## monoclinic Ti9Ir7C2 (C2, No. 5), (150) facet
ML-r2SCAN meta-GGA results
E_surf: 2.38 J m⁻²